Fe7Ge7B6 [P6_3mc], B–Fe antisite pair, charge: 0 by ML-r2SCAN -> antisite pair formation energy (nearby sites) 2.70 eV
Rh2Sc5 intermetallic [P6_3/mmc], Sc–Rh antisite pair, charge: 0 by ML-r2SCAN -> antisite pair formation energy (nearby sites) 2.23 eV